1. Pd(111) on LaInO3(001): ML-r2SCAN+rVV10 with HSE06 band edges Schottky barrier Φn 2.1 eV
2. Cu3Au(111) on Hf-terminated SrHfO3(101): ML-r2SCAN+rVV10 with HSE06 band edges Schottky barrier Φn 2.8 eV
3. Pd(111) on CaTiO3(001): ML-r2SCAN+rVV10 with HSE06 band edges Schottky barrier Φn 0.7 eV
4. Al(111) on rutile-structured SiO2(110): ML-r2SCAN+rVV10 with HSE06 band edges Schottky barrier Φn 3.0 eV
5. Rh(001) on LiYF4(112) (scheelite structure): ML-r2SCAN+rVV10 with HSE06 band edges Schottky barrier Φn 4.5 eV
6. Ir(001) on LiYF4(112): ML-r2SCAN+rVV10 with HSE06 band edges Schottky barrier Φn 4.9 eV
7. Au(111) on LaAlO3(11−20): ML-r2SCAN+rVV10 with HSE06 band edges Schottky barrier Φn 2.1 eV
8. Ce(001) on corundum-structured In2O3(01−12): ML-r2SCAN+rVV10 with HSE06 band edges Schottky barrier Φn -0.7 eV
9. Co(0001) on baddeleyite-structured HfO2(−111): ML-r2SCAN+rVV10 with HSE06 band edges Schottky barrier Φn 2.1 eV
10. Cr(110) on Ta3N5(110): ML-r2SCAN+rVV10 with HSE06 band edges Schottky barrier Φn 0.2 eV
11. Pt3Sn(111) on brookite-structured TiO2(001): ML-r2SCAN+rVV10 with HSE06 band edges Schottky barrier Φn 0.9 eV
12. Ni(111) on Sc2Si2O7(111) (thortveitite structure): ML-r2SCAN+rVV10 with HSE06 band edges Schottky barrier Φn 2.3 eV